BaSr2AlO4F in I4/mcm, K on Ba's site by ML-r2SCAN with HSE06 band edges (remark: further charges may be stable) -> E(0/-) - E_VBM 1.07 eV
Pm-3m BaNbO3(110)/R-3m GeSb2Te4(0001) stack by ML-r2SCAN+rVV10 (remark: this method failed a lab check) -> work of separation 0.62 J m-2
FrKLiCl3 in Cmcm by ML-r2SCAN+rVV10 -> electron effective mass m* 0.42 m_0
orthorhombic Ni2AlSc in #51 by ML-r2SCAN -> G-modulus 56 GPa
amorphous SiO2/HfO2 with an oxide layer of 75% Li and 25% B by ML-r2SCAN (remark: a learned potential made the glass; this method failed a lab check; the HfO2 is largely crystalline) -> threshold voltage shift -0.806 V
tetragonal TbZrSb in #139 by ML-PBEsol -> incompressibility 89 GPa
Pb4V4O11 in C2/m by ML-HSE06, on the structure from r2SCAN -> ε∞ 6.24
Cs4Y3BiS8 in R-3m by ML-r2SCAN+rVV10 -> hole effective mass 1.04 m_0